Approximate values: calculated results with some random noise added.

Note that the approximate hybrid DFT (HSE06) E_bind ((La_Hf–Ta_Hf) (q = +2) from La_Hf (q = +1) + Ta_Hf (q = +1), energy released on pairing) for the (La_Hf–Ta_Hf) defect complex in HfO2 (No. 29) (remark: the host may rearrange around La_Hf–Ta_Hf(+2); the host may rearrange around La_Hf(+1)) is about -0.01 eV.
The entry for a CoB(001)/Ag2ZnSiS4(010) Schottky contact (remark: this method failed a lab check: a barrier's change between two metals on one substrate) records the approximate r2SCAN+rVV10 with HSE06 band edges Φ_Bp as about 1.22 eV.
Within the approximate DFT (r2SCAN) approximation, the highest solute-jump saddle-point energy E_sp for migration of the Si_La–V_La pair in hexagonal La2O3 (charge state -2) (remark: The lowest form's or the saddle's largest moves, in the smaller cell and then in HSE06, add up to over 0.8 Å, so HSE06's value is less sure) takes the value about 2.1 eV.
If approximate DFT (r2SCAN) is used for the (Al_Hf–N_O) defect complex in ferroelectric orthorhombic HfO2, the resulting energy of the lowest-lying structure found with net charge -2 and pair distance 4.18 Å, referenced to the closest pair is -0.24 eV.
Modelling the (Mg_B–Mg_B) defect complex in h-BN (remark: the host may rearrange around Mg_B–Mg_B(+1); Mg_B–Mg_B can rearrange into a lower defect) with approximate hybrid DFT (HSE06), one finds that the ε(+1/0) − E_v is 0.2 eV.
The approximate hybrid DFT (HSE06) E_bind (neutral defects, energy released on pairing) for the (Zn_Ga–H_i) defect complex in GaSb is about 1.4 eV.
